CsScWO3F4 (P1), Ba incorporated on the Cs sublattice by ML-HSE06 (remark: further charges may be stable) => acceptor ionization energy (0/−) 5.1 eV
HfHSBr (P3) by ML-r2SCAN+rVV10 => hole effective mass 1.1 m_0
Zr3Au/BAs (110) contact by ML-r2SCAN => interface energy per unit area -0.2 J m-2
glassy SiO2–Na2O (92.5 mol% SiO2, 7.5 mol% Na2O) by ML-r2SCAN (remark: a learned potential made the glass) => dielectric constant κ (static) 4.6
LiGaZrIr2Ta2O13 (C2221), interstitial H by an ML model of the study of a defect (r2SCAN, against HSE06's band edges) (remark: further charges may be stable) => defect formation energy E_f (E_F at midgap, most favorable chemical potentials) 0.3 eV
hexagonal Ta2GaC (0001) with a trigonal La2O3 (01-11) overlayer by ML-r2SCAN+rVV10 (remark: this method failed a lab check) => work of separation 2.2 J m-2
NaCd4Mg2Zr2B6O18Cl3 (P42nm) by ML-r2SCAN => high-frequency dielectric constant 3.2
α-Ta (111)/trigonal Ge2Sb2Te5 (0001) interface by ML-r2SCAN+rVV10 with HSE06 band edges (remark: this method failed a lab check) => E_c − E_F at the interface 0.1 eV
(10-10) Ca3CuTe3 surface (P63/m) by ML-r2SCAN => surface formation energy 0.4 J m-2
amorphous Zn36Al32Sn19Bi13 oxide by ML-r2SCAN with HSE06's shift (remark: a learned potential made the glass; this method failed a lab check) => estimated Tauc band gap 3.3 eV
Li2EuSiS4 (I-42m), neutral Eu vacancy, Eu-rich limit by ML-r2SCAN+rVV10 => E_form 3.8 eV
(111) Ni7Ga surface (Fm-3m) by ML-BEEF-vdW, on RPBE's structures => E_ads(S) from BEEF-vdW -1.8 eV
HfSeS (P-6m2), S vacancy, at the allowed chemical potentials that minimize its formation energy by ML-r2SCAN+rVV10 with HSE06 band edges (remark: further charges may be stable) => midgap formation energy 1.4 eV
junction between Al0.125Ga0.875As0.75P0.25 and GaAsP (31.25% P) on ZnSe(110) by ML-HSE06 + SOC (remark: this method failed a lab check) => E_c(second layer) - E_c(first layer) -0.1 eV
junction between La0.5Bi0.5ScO3 and KTa0.75Nb0.25O3 on Ba0.5Ca0.5TiO3(001) by an ML model of a dielectric-dependent hybrid + SOC (remark: this method failed a lab check) => E_v(first layer) - E_v(second layer) 1.2 eV
V2Pd2Pb3Se16 (R-3m) by ML-r2SCAN+rVV10 => E_form -0.4 eV per atom
Pr2Zn3Sb4 (C2/c) by ML-r2SCAN+rVV10 (remark: 4f levels left out) => estimated VBM–CBM gap 0.0 eV
amorphous Zr49La33Fe11Ti7 oxide by ML-r2SCAN+rVV10 (remark: a learned potential made the glass) => elastic modulus 108 GPa
(10-10) Ba3Mg6Ge6W3N20 surface (P31c) by ML-r2SCAN => surface formation energy 1.5 J m-2
Nb5N8 (Cmm2) by ML-r2SCAN, from the Fermi surface => mean plasma frequency 1.9 eV
junction between KNbO3 and NaTaO3 on K0.5Ag0.5SbO3(001) by an ML model of a dielectric-dependent hybrid + SOC (remark: this method failed a lab check) => E_v(first layer) - E_v(second layer) 0.2 eV
Ba3Ta3As7 (P2/c) by ML-HSE06 => estimated VBM–CBM gap 0.0 eV
Cu (111) bonded to LiYF4 (101) (scheelite structure) by ML-r2SCAN+rVV10 with HSE06 band edges => E_c − E_F at the interface 4.3 eV
(10-10) ScZrOs2 surface (P6/mmm) by ML-PBEsol => vacuum work function 3.7 eV
amorphous Zr79Y21 by ML-r2SCAN (remark: a learned potential made the glass) => energy of formation ΔE_f 0.2 eV per atom
(010) Cs2MgZn4As4 surface (Cmcm) by ML-r2SCAN => surface formation energy 0.3 J m-2
Li7SbSc4O12 (Pmn21) by ML-r2SCAN+rVV10 => elastic shear modulus 75 GPa
crystalline Mo3NbN4 on amorphous Al2O3 with 7 O/nm² between them by ML-r2SCAN (remark: a learned potential made the glass; this method failed a lab check) => eWF 5.8 eV
glassy Ge41As21Se38 (at.%) by an ML model of a learned potential => mass density 4.7 g/cm3
Hf5Si3/AlGaN2 (0001) contact by ML-r2SCAN => interface energy per unit area 0.4 J m-2
W (Im-3m), dilute Sn solute by ML-r2SCAN => dissolution energy from the elemental solute 1.8 eV
(110) Mn2FeO6 surface (P42/mnm) by ML-r2SCAN => surface formation energy 1.0 J m-2